Surrogate-model predictions for known or invented materials (not first-principles results):

(101) Ca₂GeO₄ surface [P4̄2m] by ML-r2SCAN meta-GGA → IP 5.2 eV
(101̄1) ZrGeTe₄ surface [P3] by ML-r2SCAN+rVV10 → IP 5.0 eV